Surrogate-model predictions

compound  theory  remark  interface separation energy [J/m^2]
Fm-3m Pt(111) on Pnma TcP3(100)  ML-estimated r2SCAN+rVV10  this method failed a lab check: work of separation  3.24
tetragonal FePd(001) on a defect chalcopyrite ZnIn2Se4(100) substrate  ML-estimated r2SCAN+rVV10  this method failed a lab check: work of separation  1.7
orthorhombic Rb2S3(010) on an orthorhombic AlGaN2(100) [wurtzite (11-20)] substrate  ML-estimated r2SCAN+rVV10  -  0.74
P6/mmm SrPd5(10-10) on P6/mmm LaCu2(10-11)  ML-estimated r2SCAN+rVV10  -  3.78
hexagonal Ta3AlC2(0001) on an orthorhombic RuB2(100) substrate  ML-estimated r2SCAN+rVV10  -  5.06
Fm-3m Rb2PbCl6(110) on F-43m InAs(110)  ML-estimated r2SCAN+rVV10  -  0.71
trigonal MgO2H2(0001) on a monoclinic InTaO4(010) substrate  ML-estimated r2SCAN+rVV10  -  0.61
hexagonal C(0001) on a monoclinic In2Ge2O7(010) substrate  ML-estimated r2SCAN+rVV10  this method failed a lab check: work of separation  0.34
cubic LiBr(100) on a rhombohedral ZnSnF6(01-12) substrate  ML-estimated r2SCAN+rVV10  -  0.37
orthorhombic ZrPtGe(001) on a tetragonal Ni2B(101) substrate  ML-estimated r2SCAN+rVV10  -  3.75
P4/mmm NbRu(101) on I-42d CuInS2(110)  ML-estimated r2SCAN+rVV10  this method failed a lab check: work of separation  2.6
tetragonal BaTiO3(110) on a tetragonal Cu2ZnGeSe4(101) substrate  ML-estimated r2SCAN+rVV10  -  0.65
I41/amd ThCl4(001) on F-43m CdS(110)  ML-estimated r2SCAN+rVV10  -  0.25
hexagonal Hf5Ge3(0001) on a tetragonal Ba2ZnN2(101) substrate  ML-estimated r2SCAN+rVV10  this method failed a lab check: work of separation  2.23
Fm-3m HfN(100) on C2/c LuNbO4(010)  ML-estimated r2SCAN+rVV10  this method failed a lab check: work of separation  1.45
tetragonal TaTe4(100) on a cubic HfC(100) substrate  ML-estimated r2SCAN+rVV10  -  0.78